Output of a DFT surrogate for known or invented materials.

formula; symmetry; case; method; remark; result
S-Si-Sb glass (17 at.% Si and 10 at.% Sb, balance S); -; -; an ML model of a learned potential; -; density 2.28 g/cm³
Ca2In2S5; Pbca; (100) surface; ML-r2SCAN; -; ionization potential 5.86 eV
CdBeTe2; Pmn21; point defect Be_Cd, defect formation energy minimized over growth conditions; ML-r2SCAN+rVV10 with HSE06 band edges; further charges may be stable; formation energy with Fermi level in mid gap 0.07 eV
HfSiS contact to ML arsenene; -; -; ML-r2SCAN+rVV10 with HSE06 band edges; this method failed a lab check; electron barrier 1.19 eV